Rh(001) on Ti-ended Ti3AlC2(0001) (312 MAX structure) was studied in ML-r2SCAN+rVV10 (remark: this method failed a lab check), where its work of separation equals 6.3 J/m².
Within ML-r²SCAN, the (210) face of BeV₂Ti (space group Fm3̄m, cubic) is found to have a surface energy of 2.2 J/m².
non-crystalline B–Si–O–N (22 at.% B, 17.3 at.% Si, 46.7 at.% O and 14 at.% N) was studied in ML-r2SCAN+rVV10 (remark: a learned potential made the glass), where its formation energy equals -2.3 eV/atom.
A substitutional Li impurity at the Mg site in CdMg₅O₆ (space group C2/m, monoclinic) was studied in ML-r2SCAN with HSE06 band edges (remark: further charges may be stable), where its transition level above valence band (+1/0) equals 0.3 eV.
non-crystalline Si–Al–Ta–O–N (24.9 at.% Si, 7 at.% Al, 5.2 at.% Ta, 42.1 at.% O and 20.8 at.% N) was studied in ML-r²SCAN (remark: a learned potential made the glass), where its predicted gap with tail states equals 2.6 eV.
Within ML-HSE06, the (11̄1) face of C₁₁H₈FeN₄O₇ (space group P1̄, triclinic) (from the bulk band edges) is found to have an ionization potential of 5.4 eV.
Within ML-r²SCAN, InPd₄Yb (space group F4̄3m, cubic) is found to have a bulk modulus of 130 GPa.
non-crystalline GeSiTe (atomic ratio Ge:Si:Te = 47:11:42) was studied in ML-r2SCAN+rVV10 (remark: a learned potential made the glass), where its formation energy equals 0.1 eV/atom.